| Crystal | Symmetry | Theory | Remark | Estimated band gap with spin-orbit coupling [eV] |
|---|---|---|---|---|
| ReTa2W5 | Amm2 | ML-r2SCAN | - | 0.00 |
| PrO(NO3) | Aem2 | ML-r2SCAN | 4f levels left out | 3.40 |
| RbCaBrCl₂ | P4mm, No. 99 | ML-HSE06 | - | 6.02 |
| Rb2NaNpTiF10 | C2/c | ML-r2SCAN | - | 0.66 |
| Gd₂GaH₃O₆ | Pnma, No. 62 | ML-HSE06 | - | 5.80 |
| B₂Y₂Bi | P4/mbm, No. 127 | ML-r2SCAN | - | 0.00 |
| Sr₃Ca₃Hg₂O₈ | P6₃mc, No. 186 | ML-HSE06 | - | 2.98 |
| NaYP2O7 | Pnma | ML-HSE06 | - | 7.12 |